Estimates, from a fitted model

ML-estimated band gap [electron volts]:
CsLu6.3Ga0.7Se11 is 1.75
GaScBa2Se5 is 2.03
Tc0.6Rb2.4Sb is 0.76
AgLuTe2 (space group R-3m) is 1.19
Bi2Cr3TlS8 is 0.70
CdLa2O4 is 3.93
InHg4As2.32Br3.68 is 1.75
Al0.98Ga0.02P is 2.50
K2PdC0.4O1.6 is 2.32
CuO0.95F0.05 is 1.57
Zn3ScP3 (space group P6_3/mmc) is 0.77
SbNOF8 is 4.95
K0.1Rb0.9Y2CuS4 is 2.06
CaCo2LaV3O12 is 1.82
PtMg2Cs5Cl13 is 2.67
SrGeN2 is 3.36
Rb2TeBr4Cl2 is 2.12
Rb1.54Cu0.54Ti7.46O16 is 2.47
Sc1.4In0.6S3 is 2.10
In3SiAg3S8 is 2.22
La1.33Sb0.67S3 is 1.96
SmSb2RhO8 is 2.27
Mn1.7Cu0.3O3 is 1.40
MgZn3Te2.4O1.6 is 1.83